Predictions of a model fitted to DFT for materials that may not exist (not simulated directly).

Calculations on Zn3CuNi4Pd8 (Immm) with ML-r2SCAN meta-GGA yield a modulus of rigidity (G) of 59 GPa.
With ML-r2SCAN+rVV10, we obtain for TlSrPO4 (Pm) a bulk modulus B_0 of 56 GPa.
Calculations on a (110)-oriented TiAlGe surface (Fdd2) with ML-r2SCAN meta-GGA yield a work function Φ of 4.19 eV.
With ML-r2SCAN+rVV10, we obtain for SiAsSe glass (atomic ratio Si:As:Se = 24:6:70) (remark: a learned potential made the glass) a formation energy per atom (E_form) of -0.29 eV atom⁻¹.
Calculations on Cr(110)/paratellurite-type TeO₂(101) with ML-r2SCAN+rVV10 with HSE06 band edges yield a Φ_Bn of 1.63 eV.
Calculations on As₄Sb₂S₃ (C2/c) with ML-r2SCAN+rVV10 yield a hole effective mass m_h* of 0.58 m₀.
Calculations on a RuAl(110) contact to monolayer PdS₂ with ML-r2SCAN+rVV10 yield an unrelaxed work of separation W_sep of 2.84 J/m2.
Calculations on amorphous SiO2/HfO2 with an oxide layer of 75% Y and 25% Ce with ML-r2SCAN meta-GGA (remark: a learned potential made the glass; this method failed a lab check; the HfO2 is largely crystalline) yield a threshold voltage shift ΔV_th of -0.442 V.
Calculations on the ZnₓCd₁₋ₓSe (x = 0.375)/ZnₓCd₁₋ₓSe (x = 0.1875) interface, (001) orientation, at the in-plane lattice constant of GaSb with ML-HSE06 with spin–orbit coupling (remark: this method failed a lab check) yield a ΔE_c (Zn₀.₁₈₇₅Cd₀.₈₁₂₅Se relative to Zn₀.₃₇₅Cd₀.₆₂₅Se) of -0.09 eV.
Calculations on the (010) surface of Li2CoGeS4 (Pc) with ML-r2SCAN+rVV10 yield a VBM depth below vacuum of 5.72 eV.
Calculations on a (20-23)-oriented Li₂Pa₃CuP₃ surface (P6₃/mmc) with ML-r2SCAN meta-GGA yield a surface formation energy of 1.28 J/m2.
Calculations on a (11-20)-oriented Zr₆In₉CoNi₆ surface (P-3m1) with ML-RPBE yield an OH adsorption energy using the revised PBE functional of Hammer, Hansen and Nørskov of -1.51 eV.